1. Sc2MgNi2 in P4/mbm, no. 127: ML-DFT-r2SCAN vib. free energy (1000 K) -386 meV per atom
2. K2B6O9F2 in Cc, no. 9: ML-DFT-r2SCAN vib. free energy (1000 K) -114 meV per atom
3. Cs2KPaSe4 in P2/m, no. 10: ML-r²SCAN+rVV10 vib. free energy (1000 K) -537 meV per atom
4. MgTa2F12 in P-1, no. 2: ML-r²SCAN+rVV10 vib. free energy (1000 K) -275 meV per atom
5. ordered Mg2Sn0.5Ge0.5 in R-3m, no. 166: ML-DFT-r2SCAN vib. free energy (1000 K) -371 meV per atom
6. ZrRhSi3 in I4mm, no. 107: ML-DFT-r2SCAN vib. free energy (1000 K) -304 meV per atom
7. HgBeSe2 in Pna2_1, no. 33: ML-r²SCAN+rVV10 vib. free energy (1000 K) -404 meV per atom
8. RbHgCl3 in C2/m: ML-r²SCAN+rVV10 vib. free energy (1000 K) -545 meV per atom